ML-r2SCAN meta-GGA gives Ti2Pd3 on α-Ga2O3(0001) an interfacial energy γ of -2.01 J/m².
ML-r2SCAN and r2SCAN+rVV10 gives Si3MoSe6S2 [P3m1, trigonal] a high-frequency dielectric constant of 8.4.
ML-r2SCAN+U predicts that SrNi2P2O8 [P-1, triclinic] (remark: without LO-TO splitting) has a highest Γ-point phonon frequency of 1151 cm^-1.
ML-r2SCAN+rVV10 predicts that ZnH19C13N9O5 [Pnma, orthorhombic] has an electron effective mass of 6.9 m0.
ML-r2SCAN+rVV10 with HSE06 band edges gives the CrSi2(10-10) (P6222)/BiOF(001) (P4/nmm) heterojunction a valence band offset (CrSi2 relative to BiOF) of 3.61 eV.
ML-r2SCAN+rVV10 predicts that a neutral vacant O site in La2Ca6O9 [Cmcm, orthorhombic] (O-rich) has an energy of formation of 6.77 eV.
ML-r2SCAN+rVV10 with HSE06 band edges gives Cmcm NbB(010) on Fm-3m BaS(100) (remark: this method failed a lab check) a Schottky barrier to the conduction band of 0.13 eV.
ML-r2SCAN meta-GGA gives RhScB2 [Pnma, orthorhombic] a bulk modulus B of 213 GPa.